Task: estimate the ML-HSE06 + SOC result for the junction between InGaAs (43.75% In) and In0.3125Al0.1875Ga0.5As, strained to GaAs (001) (remark: this method failed a lab check).
Answer: electron barrier from In0.4375Ga0.5625As into In0.3125Al0.1875Ga0.5As 0.3 eV

Q: What does ML-HSE06 + SOC give for the junction between In0.8125Ga0.1875As0.9375Sb0.0625 and GaAsP (18.75% P), strained to In0.375Al0.625As (001) (remark: this method failed a lab check)?
A: The electron barrier from In0.8125Ga0.1875As0.9375Sb0.0625 into GaAs0.8125P0.1875 is 0.5 eV.